ML estimates for known or invented materials.

[ML-r²SCAN] amorphous Sb53Y34Ti13 oxynitride with 29% N (remark: a learned potential made the glass): per-atom formation energy = -2.02 eV per atom
[ML-r2SCAN+D3] amorphous Ge-S-Sb (40 at.% S and 6 at.% Sb, balance Ge) (remark: a learned potential made the glass): per-atom formation energy = -0.09 eV per atom
[ML-r²SCAN] amorphous SiAlTaON (21.5 at.% Si, 10.6 at.% Al, 4.4 at.% Ta, 50.8 at.% O and 12.7 at.% N) (remark: a learned potential made the glass): per-atom formation energy = -2.52 eV per atom
[ML-r2SCAN+D3] amorphous Te-As-Sb-Si (12 at.% As, 11 at.% Sb and 10 at.% Si, balance Te) (remark: a learned potential made the glass): per-atom formation energy = 0.06 eV per atom
[ML-r²SCAN] amorphous SiYAlON (18.5 at.% Si, 12.4 at.% Y, 6.8 at.% Al, 55.5 at.% O and 6.9 at.% N) (remark: a learned potential made the glass): per-atom formation energy = -3.03 eV per atom
[ML-r2SCAN+D3] amorphous S-Ga (22 at.% Ga, balance S) (remark: a learned potential made the glass): per-atom formation energy = -0.25 eV per atom
[ML-r2SCAN+D3] amorphous Te-As-Si-Ge (16 at.% As, 14 at.% Si and 3 at.% Ge, balance Te) (remark: a learned potential made the glass): per-atom formation energy = 0.06 eV per atom
[ML-r²SCAN] amorphous silicon lanthanum aluminum oxide (La/(Si+La+Al) = 0.14, Al/(Si+La+Al) = 0.11) (remark: a learned potential made the glass): per-atom formation energy = -3.05 eV per atom